Surrogate-model predictions

monoclinic HfO2, Si on the O site beside a La atom occupying a Hf site / ML-HSE06 (remark: shallow levels aren't counted) / +5/+3 level relative to the VBM: 2.23 eV
alpha-Al2O3 in R-3c, nearest-neighbor pair of zirconium at an aluminum site and potassium in place of one aluminum atom / ML-HSE06 (remark: shallow levels aren't counted) / -1/-2 charge-state transition energy above the VBM: 7.08 eV
4H-SiC, extra O atom between lattice sites as a nearest neighbour of the Sn_C substitutional defect / surrogate HSE06 (remark: shallow levels aren't counted) / ε(+2/+1) referenced to the valence band edge: 0.74 eV
zinc-blende InP in F-43m, Y substituting for In adjacent to the Fe interstitial / ML-HSE06 (remark: shallow levels aren't counted) / +1/0 ionization level above the VBM: 1 eV
diamond cubic Si in Fd-3m, Cr_i interstitial beside interstitial chromium / surrogate HSE06 (remark: shallow levels aren't counted) / transition level for +2/+1 relative to the VBM: 0.51 eV